Estimated by a model fitted to DFT

α-Al2O3 (R-3c), complex of Ag substituting for Al and a Ca atom occupying an Al site / ML-estimated HSE06 (remark: shallow levels aren't counted) / charge transition level (0/-1) below the conduction band minimum 6.94 eV